Surrogate-model predictions

At the estimated HSE06 level, the Li_Hf-Cu_i pair in monoclinic HfO2 shows a binding energy (positive if they attract) (Li_Hf(-3) + Cu_i(+2) → Li_Hf–Cu_i(-1)) of 2.9 eV.